Rough figures, taken from calculations and perturbed at random.

The table lists the approximate HSE06 hybrid DFT metastable (0/-1) thermodynamic transition level below the conduction band edge for the (C_O + C_O) complex in monoclinic ZrO2 (P21/c, No. 14) (remark: a level of C_O–C_O may be missing) as 1.69 eV.
When the (H_i + P_Si) complex in β-Si3N4 is treated with approximate HSE06 hybrid DFT, the metastable (+1/0) thermodynamic transition level below the conduction band edge is about 4.3 eV.
We report the approximate HSE06 hybrid DFT metastable (-1/-2) thermodynamic transition level below the conduction band edge for the (V_Zn + N_Se) complex in ZnSe (remark: N_Se–v_Zn can rearrange into a lower defect) as about 2.05 eV.
What does approximate HSE06 hybrid DFT give for the metastable (+2/+1) thermodynamic transition level below the conduction band edge of the (In_Cd + In_Cd) complex in CdTe? 0.16 eV.
Estimated metastable (0/-1) thermodynamic transition level below the conduction band edge for the (La_Zr + La_Hf) complex in HfZrO4 (Pc, No. 7, an ordered alloy) (approximate HSE06 hybrid DFT): 4.68 eV.
The approximate HSE06 hybrid DFT value of the metastable (+2/+1) thermodynamic transition level below the conduction band edge for La on Zr's site next to interstitial H in ZrSiO4 (I41/amd) is about 6.23 eV.
With approximate HSE06 hybrid DFT, the metastable (+1/0) thermodynamic transition level below the conduction band edge for the point defect V_O in ZrSiO4 (I41/amd, No. 141) is about 2.79 eV.
Entry for the (Mg_Ga + C_N) complex in GaN: approximate HSE06 hybrid DFT metastable (+3/+2) thermodynamic transition level below the conduction band edge = about 2.4 eV.
What does approximate HSE06 hybrid DFT give for the metastable (0/-1) thermodynamic transition level below the conduction band edge of La on Hf's site next to interstitial H in HfSiO4 (I41/amd)? about 0.3 eV.
The approximate HSE06 hybrid DFT functional places the metastable (+4/+3) thermodynamic transition level below the conduction band edge for the (V_O + C_O) complex in HfZrO4 (Pc, No. 7, an ordered alloy) at 2.9 eV.
The table lists the approximate HSE06 hybrid DFT metastable (-1/-2) thermodynamic transition level below the conduction band edge for a vacancy of O next to a vacancy of Zr in monoclinic ZrO2 (P21/c) as 3.45 eV.
The approximate HSE06 hybrid DFT prediction for the metastable (-1/-2) thermodynamic transition level below the conduction band edge of the point defect Mg_Hf in o-HfO2 (Pca21, No. 29) is 4.62 eV.
In approximate HSE06 hybrid DFT, the metastable (0/-1) thermodynamic transition level below the conduction band edge associated with the (V_La + N_O) complex in rhombohedral LaAlO3 (remark: the host may rearrange around N_O–v_La(0)) is about 3.64 eV.
Within approximate HSE06 hybrid DFT, the metastable (+2/+1) thermodynamic transition level below the conduction band edge for the (In_Ga + F_N) complex in GaN comes to 0.86 eV.
As for the (H_i + Si_Hf) complex in ferroelectric orthorhombic HfO2, the metastable (0/-1) thermodynamic transition level below the conduction band edge with approximate HSE06 hybrid DFT comes out at about 3.74 eV.
Going by approximate HSE06 hybrid DFT, the metastable (-1/-2) thermodynamic transition level below the conduction band edge for the (P_Si + B_Si) complex in hafnon (HfSiO4) should be about 2.12 eV.
When the (Mg_Al + Mg_Al) complex in rhombohedral LaAlO3 is treated with approximate HSE06 hybrid DFT, the metastable (-1/-2) thermodynamic transition level below the conduction band edge is 4.7 eV.
Density functional theory with approximate HSE06 hybrid DFT puts the metastable (0/-1) thermodynamic transition level below the conduction band edge for P on Si's site next to S on O's site in alpha-quartz SiO2 (P3221) at about 2.6 eV.
